Properties predicted by machine learning for possibly hypothetical materials.

| compound | theory | remark | ε(0) |
|---|---|---|---|
| amorphous Ta68Ti22N10 oxide | ML-r2SCAN | a learned potential made the glass | 20.8 |
| amorphous 30.7Y2O3-54SiO2-15.3Al2O3 (mol%) | ML-r2SCAN | a learned potential made the glass | 10.6 |
| amorphous Mg31Se41Te28 | ML-r2SCAN | a learned potential made the glass | 16.1 |
| amorphous Si93Hf7 oxide | ML-r2SCAN | a learned potential made the glass | 4.23 |
| amorphous In71Sb29 oxide | ML-r2SCAN | a learned potential made the glass | 15.7 |
| amorphous 64Ta2O5-36Y2O3 (mol%) | ML-r2SCAN | a learned potential made the glass | 18.9 |
| amorphous W57Hf27Sn16 oxide | ML-r2SCAN | a learned potential made the glass | 11.3 |
| amorphous Ge21Si11Te68 | ML-r2SCAN | a learned potential made the glass | 19.8 |
| amorphous Hf45Al32La15Nb8 oxide | ML-r2SCAN | a learned potential made the glass | 17.4 |
| amorphous Si94O6 at 2.470 g/cm³ | ML-r2SCAN | a learned potential made the glass | 17.0 |
| amorphous Ti87N13 at 2.428 g/cm³ | ML-r2SCAN | a learned potential made the glass | 16.6 |
| amorphous 67ZnO-13.6Al2O3-19.3SiO2 (mol%) | ML-r2SCAN | a learned potential made the glass | 9.7 |
| amorphous Si72Ti14Hf8La6 oxide | ML-r2SCAN | a learned potential made the glass | 6.50 |
| amorphous La0.77P0.23O0.883N0.565 | ML-r2SCAN | a learned potential made the glass | 24.7 |
| amorphous Sb46Ga18Te29Se7 | ML-r2SCAN | a learned potential made the glass | 33.1 |
| amorphous 57.5Nb2O5-42.5TiO2 (mol%) | ML-r2SCAN | a learned potential made the glass | 26.3 |